Rough figures, taken from calculations and perturbed at random.

Approximate DFT (r2SCAN) puts the ΔE_seg per defect for the (101̄4) ruthenium grain boundary containing a substitutional sulfur impurity at its spacious site at -1.54 eV.
System: an interstitial H atom (Hᵢ) in zinc-blende SeZn (#216); functional: approximate DFT (r2SCAN); metastable charge-state transition level (0/-) referenced to the VBM: about 0.3 eV.
According to approximate hybrid DFT (HSE06), the metastable charge-state transition level (-/2-) referenced to the VBM for the H–Ti complex (Hᵢ–Ti_Hf) in ferroelectric orthorhombic HfO₂ equals about 4.29 eV.
For a (101̄4) GB in Ru (configuration 2) with interstitial C at site 2 and the Ru atom at the expanded site removed, the ΔE_seg per defect at the approximate DFT (r2SCAN) level of theory is about -1.11 eV.
The approximate PBE0 value of the charge-state transition level (2-/3-) referenced to the VBM for the Ti–La complex (Ti_Hf–La_Hf) in ordered Hf₀.₅Zr₀.₅O₂ (#7, ordered alloy structure) is about 5.2 eV.
Applied to the Ga₀.₅Al₀.₅N/In₀.₂₅Al₀.₆₈₇₅Ga₀.₀₆₂₅N heterojunction on a (0001) GaN substrate (remark: this method failed a lab check: barrier for holes), approximate HSE06 + spin-orbit coupling gives the valence band step from In₀.₂₅Al₀.₆₈₇₅Ga₀.₀₆₂₅N to Al₀.₅Ga₀.₅N as about -0.05 eV.
This section concerns interstitial Ar (Arᵢ) diffusion in bulk 2H-S₂W (#194, neutral) (remark: r2SCAN's barrier changed by -0.38 eV from the smaller supercell to the larger, so it may not be converged in the cell's size), whose E_m in the (0 0 1) plane in approximate DFT (r2SCAN) is 1.9 eV.
The metastable charge-state transition level (3-/4-) referenced to the VBM obtained with approximate DFT (r2SCAN) for the Ti–P complex (Ti_Hf–P_Si) in zircon-type HfO₄Si is about 6.02 eV.
The table lists the approximate hybrid DFT (HSE06) ΔE_seg (Al₀.₂₅Ga₀.₇₅As bulk → interface) for substitutional B on the Al or Ga site at the Al₀.₂₅Ga₀.₇₅As/GaAs(001) heterointerface (1.56 x 10^14 cm^-2) as about -0.03 eV.
